Values estimated by a neural network for possibly hypothetical materials (not first-principles results)

SrAs2O6 (C2/m) by ML-r2SCAN => m_dh* 9.5 mₑ
Lu3RbK2Cs6I18 (Pmma, No. 51) by ML-r²SCAN+rVV10 => m_dh* 3.71 mₑ
MnSbS2Cl (Pnma, No. 62) by ML-r²SCAN+rVV10 => m_dh* 4.0 mₑ
NdTlSe2 (R-3m, No. 166) by ML-r2SCAN => m_dh* 0.280 mₑ
SrTl2O4 (I41/a) by ML-r2SCAN => m_dh* 10.1 mₑ
H4PbC6IO2 (R3, No. 146) by ML-r²SCAN+rVV10 => m_dh* 6.0 mₑ
CrAlF6 (R-3, No. 148) by ML-r²SCAN+U => m_dh* 14.0 mₑ
Al5YbNa4H22 (C2/c, No. 15) by ML-r2SCAN => m_dh* 8.6 mₑ
Pb3OsInTlBr12 (R3, No. 146) by ML-r²SCAN+rVV10 => m_dh* 9.0 mₑ
RhSeF (C2/m, No. 12) by ML-r²SCAN+rVV10 => m_dh* 3.70 mₑ
MnPbO2Cl (C2/m, No. 12) by ML-r²SCAN+U => m_dh* 4.3 mₑ
Ca2SiO4 (P21/m, No. 11) by ML-r2SCAN => m_dh* 4.3 mₑ
PaTlCs2F8 (I-4m2, No. 119) by ML-r2SCAN => m_dh* 6.8 mₑ
Al7La3Ge2Se11 (C2/m, No. 12) by ML-r²SCAN+rVV10 => m_dh* 1.50 mₑ
Al3POS3 (Cm, No. 8) by ML-r2SCAN => m_dh* 2.68 mₑ
SrY2AgBS6 (P21/m) by ML-r2SCAN => m_dh* 1.59 mₑ
CsNa(BH4)2 (R-3m) by ML-r2SCAN => m_dh* 8.5 mₑ
C4H6N11NaO2 (C2/c, No. 15) by ML-r²SCAN+rVV10 => m_dh* 8.8 mₑ
TiO7N2 (Pnma, No. 62) by ML-r²SCAN+rVV10 => m_dh* 9.9 mₑ
ordered Rb1.5Na1.5Mo5Br14 (P21/m, No. 11) by ML-r²SCAN+U+rVV10 => m_dh* 6.2 mₑ
Hg3K4Cl10 (Cm, No. 8) by ML-r²SCAN+rVV10 => m_dh* 3.06 mₑ
RbK2BAs2 (C2/c, No. 15) by ML-r²SCAN+rVV10 => m_dh* 2.59 mₑ
Au3Rb2Fr (P4/mmm, No. 123) by ML-r2SCAN => m_dh* 0.385 mₑ
RbSmS2 (R-3m) by ML-r²SCAN+rVV10 => m_dh* 1.94 mₑ
AgY2RbTe4 (Cmcm, No. 63) by ML-r²SCAN+rVV10 => m_dh* 0.54 mₑ
Sn3Mo9S20 (I-42m) by ML-r2SCAN => m_dh* 5.9 mₑ
TlLaPbBr6 (P-31c) by ML-r²SCAN+rVV10 => m_dh* 1.28 mₑ
InN2H5F2 (P21/c, No. 14) by ML-r²SCAN+rVV10 => m_dh* 4.6 mₑ
C12H8N4S (C2/c, No. 15) by ML-r²SCAN+rVV10 => m_dh* 7.1 mₑ
TiBa2O4 (Pnma, No. 62) by ML-r2SCAN => m_dh* 7.4 mₑ
O16H14Cu2I2N4S2 (P21/c, No. 14) by ML-r²SCAN+rVV10 => m_dh* 10.6 mₑ
TiAg2K2Se4 (I-42m, No. 121) by ML-r²SCAN+rVV10 => m_dh* 1.21 mₑ